# A fitted model's guesses for known or invented materials (not simulated directly)

With ML-r2SCAN meta-GGA, we obtain for amorphous germanium oxynitride (N/(N+O) = 0.49) (remark: a learned potential made the glass) a zero-frequency dielectric constant of 9.7. Calculations on a-Si0.66Al0.27P0.07O1.9 with ML-r2SCAN meta-GGA (remark: a learned potential made the glass) yield a zero-frequency dielectric constant of 4.43. Calculations on a-Se0.61P0.2Ge0.1As0.09 with ML-r2SCAN meta-GGA (remark: a learned potential made the glass) yield a zero-frequency dielectric constant of 9.8. With ML-r2SCAN meta-GGA, we obtain for amorphous Si67Nb19Ta14 oxide (remark: a learned potential made the glass) a zero-frequency dielectric constant of 6.70.